Estimated by a model fitted to DFT

Q: What does surrogate r2SCAN+rVV10 give for Pm-3m ZrRh3(100) on P42/mnm RuO2(110)?
A: The work of separation is 3.58 J/m².

Q: What does surrogate r2SCAN+rVV10 give for Ir(111) on a Ti₂N(111) substrate (remark: this method has passed no lab check, and failed one on pairs that react)?
A: The work of separation is 4.51 J/m².